Estimates for ideal, clean interfaces

{"compound": "Sr3SnO(110) covered by Ti3Al(0001)", "method": "ML-predicted r2SCAN+rVV10", "ideal work of separation [J m-2]": 1.28}